Neural-network predictions for known or invented materials (not simulated directly)

ML-r2SCAN+U run on FeO48Pa7U16 [Cm] finished: bulk elastic modulus = 175 GPa
ML-r²SCAN run on Cu3Ga2Sr2 [Cmcm] finished: shear elastic modulus = 24 GPa
ML-r²SCAN run on ZrMo2 on InAlAs2(001) finished: energy per unit interface area = 0.2 J m⁻²
ML-r²SCAN run on GePd3 [Pm-3m], Pd_Ge–Ge_Pd double antisite, charge: 0 finished: formation energy of a pair of neighbouring anti-site defects = 1.3 eV
ML-r²SCAN run on Y8Lu3Zr6N17 [P1] finished: room-temperature resistivity = 19 uOhm cm
ML-r²SCAN run on Ni3BiN [P4/nmm], (101) surface finished: electron work function = 4.3 eV
ML-r²SCAN run on a-SiO2 with a CrBa overlayer (remark: a learned potential made the glass; this method failed a lab check) finished: effective work function = 2.9 eV
ML-r²SCAN run on a-HfO2 with a crystalline TaAlN2 overlayer, interfacial oxygen 2 nm⁻² (remark: a learned potential made the glass) finished: work of separation W_sep without relaxation = 3.4 J m⁻²